| Compound | Theory | Valence offset (film less substrate) [eV] |
|---|---|---|
| orthorhombic TlAgTe (101)/hexagonal AlSb (0001)A heterointerface | ML-r2SCAN+rVV10 with HSE06 band edges | -0.3 |
| cubic SrO (100)/cubic CrN (100) heterointerface | ML-r2SCAN+rVV10 with HSE06 band edges | -2.1 |
| rhombohedral KLaO$_{2}$ (0001)/cubic SiC$_{2}$N$_{4}$ (110) heterointerface | ML-r2SCAN+rVV10 with HSE06 band edges | 2.4 |
| cubic SrO (100)/marcasite-type OsSb$_{2}$ (010) heterointerface | ML-r2SCAN+rVV10 with HSE06 band edges | -0.4 |